| Compound | Space group | Case | Theory | Remark | Formation energy at the VBM for charge state 0 [eV] |
|---|---|---|---|---|---|
| Ca2MgAs2 | Cmc21 | Tm on Mg's site, in the growth that favours it most | ML-r2SCAN+rVV10 with HSE06 band edges | further charges may be stable | 1.6 |
| sodium molybdenum sulfide (Na₂Mo₃S₄) | P1̄ | Mo vacancy (V_{Mo}), growth conditions most conducive to defect formation | ML-r2SCAN with HSE06 band edges | further charges may be stable | 2.4 |
| MgHgZn2S4 | P2 | Al on Mg's site, in the growth that favours it most | ML-r2SCAN+rVV10 with HSE06 band edges | further charges may be stable | 1.1 |
| silver copper aluminum sulfide (AgCuAl₂S₄) | I4̄2m | Ba at the Cu position (Ba_{Cu}), growth conditions most conducive to defect formation | ML-r2SCAN with HSE06 band edges | further charges may be stable | 4.3 |
| barium yttrium silver telluride (BaYAgTe₃) | Cmcm | Tb at the Y position (Tb_{Y}), growth conditions most conducive to defect formation | ML-r2SCAN+rVV10 with HSE06 band edges | further charges may be stable | 0.0 |
| MgIn₂GeP₄ | I4̄2m | Mn at the In position (Mn_{In}), growth conditions most conducive to defect formation | ML-r2SCAN+rVV10 with HSE06 band edges | further charges may be stable | 1.1 |
| indium aluminum antimonide (In₄AlSb₅) | R3m | Be at the Al position (Be_{Al}), growth conditions most conducive to defect formation | ML-r2SCAN+rVV10 with HSE06 band edges | further charges may be stable | 0.7 |
| Ag₂CdGeO₃Se | Cm | Ag vacancy (V_{Ag}), growth conditions most conducive to defect formation | ML-r2SCAN+rVV10 with HSE06 band edges | further charges may be stable | 0.9 |
| scandium indium oxide (Sc₃InO₆) | R3̄ | N at the O position (N_{O}), growth conditions most conducive to defect formation | ML-r2SCAN with HSE06 band edges | further charges may be stable | 3.5 |
| Rb₂BeSiTe₄ | I4̄2m | Si-on-Be antisite (Si_{Be}), growth conditions most conducive to defect formation | ML-r2SCAN+rVV10 with HSE06 band edges | further charges may be stable | 0.9 |
| BiRhS | P213 | F on S's site, in the growth that favours it most | ML-r2SCAN with HSE06 band edges | further charges may be stable | 1.7 |
| barium magnesium tin sulfide (BaMgSnS₄) | Fdd2 | C at the S position (C_{S}), growth conditions most conducive to defect formation | ML-r2SCAN+rVV10 with HSE06 band edges | further charges may be stable | 4.8 |